Surrogate-model predictions

{"compound": "4H-SiC", "system": "nearest-neighbor pair of Bi substituting for C and B in place of one Si atom", "method": "estimated HSE06", "remark": "shallow levels aren't counted", "thermodynamic charge transition level (+2/+1) from the valence band [eV]": 0.13}
{"compound": "wurtzite AlN", "system": "Mg_Al-Co_i pair", "method": "surrogate HSE06", "remark": "shallow levels aren't counted", "energy of the 0/-1 transition below the conduction band bottom [eV]": 0.49}
{"compound": "sapphire (Al2O3)", "system": "single Ta atom replacing Al and Y at a site normally held by Al side by side", "method": "ML-HSE06", "binding energy for all-neutral constituents [eV]": 0.49}
{"compound": "bixbyite In2O3", "system": "complex of substitutional Cu on the In site and Cl on the O sublattice at nearest-neighbour separation", "method": "ML-HSE06", "remark": "shallow levels aren't counted", "position of the 0/-1 level above the VBM [eV]": 1.37}
{"compound": "wurtzite GaN", "system": "extra Cu atom between lattice sites and one Be atom in place of a host Ga atom on neighbouring sites", "method": "ML-estimated HSE06", "pair binding energy at total charge +1 [eV]": 2.07}
{"compound": "monoclinic ZrO2", "system": "Si at an O site next to Ti in place of one Zr atom", "method": "ML-estimated HSE06", "complex binding energy for total charge +6 [eV]": 1.07}
{"compound": "quartz-type GeO2", "system": "Al at a Ge site next to a Se atom occupying an O site", "method": "ML-HSE06", "binding energy (positive if they attract) (Fermi level at the conduction band's bottom) [eV]": 0}
{"compound": "monoclinic HfO2", "space_group": "P21/c", "system": "nearest-neighbour pair of interstitial F and substitutional Na on the Hf site", "method": "surrogate HSE06", "neutral complex dissociation energy [eV]": 0.84}
{"compound": "C", "space_group": "Fd-3m", "system": "1NN complex of a single Cl interstitial with Be substituting for C", "method": "ML-estimated HSE06", "remark": "shallow levels aren't counted", "thermodynamic 0/-1 level above the valence band [eV]": 2.09}
{"compound": "zinc-blende ZnSe", "system": "Ca on Zn's site next to interstitial Cr", "method": "ML-estimated HSE06", "remark": "shallow levels aren't counted", "ε(+2/+1) referenced to the valence band edge [eV]": 0.59}
{"compound": "β-Ga2O3", "system": "Ti_Ga-Li_i pair", "method": "estimated HSE06", "remark": "shallow levels aren't counted", "(+2/+1) level measured from the valence band maximum [eV]": 3.11}
{"compound": "wurtzite BeO", "space_group": "P63mc", "system": "nearest-neighbor pair of substitutional Sr on the Be sublattice and Mo at a Be site", "method": "surrogate HSE06", "binding energy (positive if they attract) (Mo_Be(-2) + Sr_Be(0) → Mo_Be–Sr_Be(-2)) [eV]": 0.75}
{"compound": "litharge-type SnO", "system": "nearest-neighbour configuration of an interstitial O atom and As occupying one O site", "method": "ML-predicted HSE06", "remark": "shallow levels aren't counted", "distance of the 0/-1 level below the conduction band [eV]": 0.25}
{"compound": "HfZrO4", "space_group": "Pc", "system": "P migration by the interstitial mechanism, ordered ferroelectric, charge +3", "method": "ML-predicted r2SCAN", "migration barrier [eV]": 1.4}
{"compound": "wurtzite ZnO", "system": "Ga at an O site paired with a Sr_Zn substitution", "method": "ML-predicted HSE06", "remark": "shallow levels aren't counted", "(+1/-1) level measured from the valence band maximum [eV]": 1.95}
{"compound": "zinc-blende SiGe", "space_group": "F-43m", "system": "nearest-neighbour configuration of Se occupying one Ge site and substitutional B on the Si site, an ordered alloy", "method": "estimated HSE06", "binding energy when E_F lies at mid-gap [eV]": 0.81}
{"compound": "quartz (SiO2)", "space_group": "P3221", "system": "Na-on-Si substitution and the Cd_Si substitutional defect side by side", "method": "ML-estimated HSE06", "energy lowering upon pairing, Cd_Si(-2) + Na_Si(-3) → Cd_Si–Na_Si(-5) [eV]": -2.57}
{"compound": "zinc-blende GaAs", "system": "Sr occupying one Ga site immediately neighbouring a single F interstitial", "method": "ML-HSE06", "remark": "shallow levels aren't counted", "0/-2 ionization level above the VBM [eV]": 0.54}
{"compound": "zinc-blende InP", "system": "complex of substitutional chlorine on the phosphorus sublattice and a copper atom at an interstitial site", "method": "surrogate HSE06", "remark": "shallow levels aren't counted", "ε(+3/+1) above the valence band maximum [eV]": 0.69}
{"compound": "tetragonal SrTiO3", "system": "Mo_Sr substitutional defect as a nearest neighbour of the La_Sr substitutional defect", "method": "ML-HSE06", "energy released by the reaction La_Sr(+1) + Mo_Sr(0) → La_Sr–Mo_Sr(+1) [eV]": -0.02}
{"compound": "Si3N4", "system": "Hf interstitial in the +1 charge state, β-phase", "method": "ML-predicted r2SCAN", "kinetic barrier to long-range diffusion [eV]": 0.94}
{"compound": "rock-salt MgO", "system": "single Be atom replacing Mg and a single Mg vacancy side by side", "method": "estimated HSE06", "charge-conserving binding energy for Be_Mg(0) + v_Mg(0) → Be_Mg–v_Mg(0) [eV]": 0.95}
{"compound": "rutile SnO2", "system": "Cl-on-O substitution paired with an empty Sn lattice site at nearest-neighbour distance", "method": "estimated HSE06", "remark": "shallow levels aren't counted", "-1/-2 charge-state transition energy above the VBM [eV]": 2.2}
{"compound": "zinc-blende CdTe", "system": "La on Cd's site next to P on Cd's site", "method": "estimated HSE06", "binding energy of the complex formed via La_Cd(+1) + P_Cd(+1) → La_Cd–P_Cd(+2) [eV]": 0.04}
{"compound": "bulk 2H-WSe2", "system": "Cu on W's site next to interstitial C", "method": "surrogate HSE06", "binding energy evaluated at the conduction band's bottom [eV]": 1.9}
{"compound": "hexagonal La2O3", "system": "C in place of one O atom next to S at an O site", "method": "estimated HSE06", "remark": "shallow levels aren't counted", "energy of the +8/+6 transition above the valence band top [eV]": 1.06}
{"compound": "zinc-blende GaP", "system": "K_i-N_i pair", "method": "ML-predicted HSE06", "remark": "shallow levels aren't counted", "+2/+1 ionization level above the VBM [eV]": 0.08}
{"compound": "sinoite (Si2N2O)", "system": "nearest-neighbour pair of the Sn-on-Si substitution and a single O atom replacing N", "method": "ML-HSE06", "association energy for O_N(-1) + Sn_Si(0) → O_N–Sn_Si(-1) [eV]": 3.16}
{"compound": "BAs", "space_group": "F-43m", "system": "Sb_i(+1), zinc-blende", "method": "estimated r2SCAN", "migration barrier [eV]": 1.59}
{"compound": "Y3Al5O12", "space_group": "Ia-3d", "system": "diffusing Mo interstitials in charge state +4, garnet", "method": "estimated HSE06", "migration barrier [eV]": 1.65}
{"compound": "cubic BN", "system": "nearest-neighbor pair of Y on the B site and C on the N site", "method": "ML-predicted HSE06", "remark": "shallow levels aren't counted", "transition level above valence band (+3/+2) [eV]": 0.08}